Properties predicted by machine learning (not calculations)

Task: estimate the ML-HSE06 result for H$_{19}$C$_{25}$SN$_5$O$_8$ (P$\bar{1}$).
Answer: estimated electronic band gap 2.52 eV

Task: estimate the ML-HSE06 result for IrPSe (Pbca).
Answer: estimated electronic band gap 2.07 eV

Task: estimate the ML-HSE06 result for AcCr(AsO$_4$)$_2$ (P$\bar{3}$).
Answer: estimated electronic band gap 4.95 eV

Task: estimate the ML-HSE06 result for (H$_3$O)Cl (R3m).
Answer: estimated electronic band gap 6.99 eV

Q: What does ML-HSE06 give for lithium yttrium zirconium nitride (Li$_2$YZr$_2$N$_4$) (R$\bar{3}$m)?
A: The estimated electronic band gap is 0.00 eV.

Q: What does ML-HSE06 give for In$_3$GeN (P6$_3$/mmc)?
A: The estimated electronic band gap is 0.00 eV.

Q: What does ML-GW (G0W0@r2SCAN) give for MgB$_2$C$_2$ (Cmce)?
A: The estimated electronic band gap is 1.97 eV.

Task: estimate the ML-HSE06 result for RaSiF$_6$ (F$\bar{4}$3m).
Answer: estimated electronic band gap 9.61 eV

Task: estimate the ML-HSE06 result for Lu$_{12}$Se$_2$S$_4$N$_3$Cl$_{15}$ (P2/c).
Answer: estimated electronic band gap 3.36 eV

Q: What does ML-HSE06 give for NaSiON (Pca2$_1$)?
A: The estimated electronic band gap is 5.53 eV.

Q: What does ML-HSE06 give for Fr$_4$GdCu$_7$Cl$_{10}$O$_4$ (C2/m)?
A: The estimated electronic band gap is 1.73 eV.

Task: estimate the ML-HSE06 result for ReAl$_7$Te$_{16}$F$_{48}$ (P1).
Answer: estimated electronic band gap 1.02 eV

Q: What does ML-HSE06 give for Sr(VO)$_2$(PO$_4$)$_2$·4H$_2$O (Cc)?
A: The estimated electronic band gap is 3.59 eV.

Q: What does ML-HSE06 give for sodium praseodymium fluoride (NaPrF$_4$) (Pnma) (remark: 4f levels left out)?
A: The estimated electronic band gap is 9.51 eV.

Q: What does ML-HSE06 give for MnTe$_6$O$_{13}$ (R$\bar{3}$)?
A: The estimated electronic band gap is 3.60 eV.

Task: estimate the ML-HSE06 result for scandium nickel bismuth antimonide (Sc$_2$Ni$_2$BiSb) (Pm).
Answer: estimated electronic band gap 0.34 eV

Q: What does ML-HSE06 give for Si$_{26}$H$_{16}$F$_8$N$_2$ (P$\bar{1}$)?
A: The estimated electronic band gap is 2.11 eV.

Q: What does ML-HSE06 give for lead zirconium cerium oxide (Pb$_2$ZrCeO$_6$) (C2/m)?
A: The estimated electronic band gap is 3.00 eV.

Q: What does ML-GW (G0W0@HSE06) give for Y$_2$CSe (Cmc2$_1$)?
A: The estimated electronic band gap is 0.91 eV.

Task: estimate the ML-HSE06 result for nickel carbide (Ni$_{35}$C$_{37}$) (P3m1).
Answer: estimated electronic band gap 0.00 eV

Q: What does ML-HSE06 give for indium silver fluoride (InAg$_2$F$_6$) (Immm)?
A: The estimated electronic band gap is 0.00 eV.

Task: estimate the ML-HSE06 result for C2H18PbN2O12S2 (P-1, #2).
Answer: estimated electronic band gap 6.27 eV

Q: What does ML-HSE06 give for ZnCrF5 (P212121)?
A: The estimated electronic band gap is 5.34 eV.

Q: What does ML-HSE06 give for Ta2Zn3Ge (P63/mmc)?
A: The estimated electronic band gap is 0.00 eV.

Q: What does ML-HSE06 give for Sr$_3$Zn$_2$In$_3$Ag$_2$P$_6$ (P$\bar{3}$m1)?
A: The estimated electronic band gap is 0.00 eV.

Task: estimate the ML-HSE06 result for gold aluminum yttrium oxide (AuAl$_2$YO$_8$) (Cmmm).
Answer: estimated electronic band gap 1.96 eV

Q: What does ML-HSE06 give for chromium gallium nickel antimonide (Cr$_2$Ga$_2$Ni$_{14}$Sb) (P1)?
A: The estimated electronic band gap is 0.00 eV.

Q: What does ML-HSE06 give for intermetallic CaLa$_3$Mn$_4$Ir$_2$ (C2/m)?
A: The estimated electronic band gap is 0.00 eV.

Task: estimate the ML-HSE06 result for Ca$_7$MgMo$_3$O$_{16}$(SO$_4$) (Pm).
Answer: estimated electronic band gap 4.84 eV

Task: estimate the ML-HSE06 result for Ba$_9$Ta$_3$V$_{12}$Ga$_3$O$_{52}$ (C2/c).
Answer: estimated electronic band gap 4.11 eV

Q: What does ML-HSE06 give for C14H16O2 (P21)?
A: The estimated electronic band gap is 4.66 eV.

Q: What does ML-HSE06 give for Ag$_2$RuOF$_4$ (Pbam)?
A: The estimated electronic band gap is 2.15 eV.